Surrogate-model predictions for materials that may not exist (not first-principles results).

| formula | symmetry | functional | remark | result |
|---|---|---|---|---|
| Zr-As amorphous alloy (27 at.% As, balance Zr) | - | ML-r2SCAN with HSE06's shift | a learned potential made the glass; this method failed a lab check | estimated Tauc gap 2.8 eV |
| titanium disilicide(118) surface | I41/amd, no. 141 | ML-r²SCAN | - | work function 4.4 eV |